Machine-learning estimates, not calculations

| formula | method | remark | W_sep [J m-2] |
|---|---|---|---|
| Fm-3m Cu(111) on Pbcn AlTaO4(010) | estimated r²SCAN+rVV10 | this method failed a lab check: work of separation | 1 |
| Pnma Pd3B(001) on top of Pm-3m ZrRh3(110) | estimated r²SCAN+rVV10 | - | 3.97 |